Neural-network predictions.

Task: estimate the ML-HSE06 result for MoFe3Mn4O12 in P4/mmm.
Answer: optical birefringence 0.08

Q: What does ML-r2SCAN give for YBiCo2O6 in R3?
A: The optical birefringence is 0.09.

Q: What does ML-HSE06 give for TiCeO3Cl in C2/m?
A: The optical birefringence is 0.08.

Task: estimate the ML-HSE06 result for Cs2Te2 in P-62m.
Answer: optical birefringence 0.42

Task: estimate the ML-r²SCAN+U and HSE06 result for K3Mg2F7 in I4/mmm.
Answer: optical birefringence 0.00

Q: What does ML-PBEsol+U give for nickel(II) selenide in P6_3/mmc?
A: The optical birefringence is 0.07.

Task: estimate the ML-HSE06 result for Zn2SiS2O8 in P-1.
Answer: optical birefringence 0.08

Task: estimate the ML-r²SCAN and HSE06 result for WMnMg2N4 in P-3c1.
Answer: optical birefringence 0.47

Task: estimate the ML-HSE06 result for Ba2OsO6H6 in P2_1/c.
Answer: optical birefringence 0.04

Q: What does ML-r2SCAN give for Hf3Be2O8 in C2/m?
A: The optical birefringence is 0.14.

Q: What does ML-HSE06, on the structure from r²SCAN, of the electrons alone, at long wavelengths give for Gd3VO7 in Pnma?
A: The optical birefringence is 0.04.

Task: estimate the ML-r²SCAN+U and HSE06 result for MgZnCoF6 in P-31c.
Answer: optical birefringence 0.02

Task: estimate the ML-HSE06, of the electrons alone, at long wavelengths result for NbTiGdSe6 in P312.
Answer: optical birefringence 0.77

Task: estimate the ML-r²SCAN and r²SCAN+rVV10 result for Bi4Y4SrSb2S16 in P-1.
Answer: optical birefringence 0.26

Task: estimate the ML-HSE06, on the structure from r²SCAN+U, of the electrons alone, at long wavelengths result for Ni2U3Ba4O15 in P3.
Answer: optical birefringence 0.03

Task: estimate the ML-r²SCANh, of the electrons alone, at long wavelengths result for VSr2O4F in P-1.
Answer: optical birefringence 0.03

Task: estimate the ML-HSE06 result for Ag3ScP2O8 in C2/m.
Answer: optical birefringence 0.04

Task: estimate the ML-HSE06 result for PtO2H2 in P-3m1.
Answer: optical birefringence 0.39

Task: estimate the ML-r2SCAN result for Al4CO4 in Cmc21.
Answer: optical birefringence 0.04

Q: What does ML-HSE06 give for InBa3As3 in Cmce?
A: The optical birefringence is 0.14.

Task: estimate the ML-r²SCAN+U and HSE06 result for Mo2InCaO8 in I-4.
Answer: optical birefringence 0.10

Q: What does ML-r²SCAN and HSE06 give for ZnCo2Se4 in Fd-3m?
A: The optical birefringence is 0.00.

Task: estimate the ML-HSE06, on the structure from r²SCAN+U, of the electrons alone, at long wavelengths result for Ru2TiO6 in Cmmm.
Answer: optical birefringence 0.47

Task: estimate the ML-r²SCAN and HSE06 result for perovskite CoGdO3.
Answer: optical birefringence 0.05

Q: What does ML-r²SCAN+U and PBEsol+U give for Co2S3O8 in C2/c?
A: The optical birefringence is 0.16.

Task: estimate the ML-HSE06 result for potassium ditungstate in P-1.
Answer: optical birefringence 0.15

Task: estimate the ML-HSE06 result for CdIn4Te2SeS4 in P21/c.
Answer: optical birefringence 0.12

Task: estimate the ML-r²SCANh, of the electrons alone, at long wavelengths result for TaTiScO6 in P4_2nm.
Answer: optical birefringence 0.13

Q: What does ML-HSE06 give for SnTiN2 in Pna2_1?
A: The optical birefringence is 0.14.

Q: What does ML-r2SCAN give for LiSnO5As in C2/c?
A: The optical birefringence is 0.06.

Task: estimate the ML-r²SCANh, of the electrons alone, at long wavelengths result for HfMgN2 in P3m1.
Answer: optical birefringence 0.31

Q: What does ML-HSE06 give for BeZr4Hf4SrO18 in Pca2_1?
A: The optical birefringence is 0.04.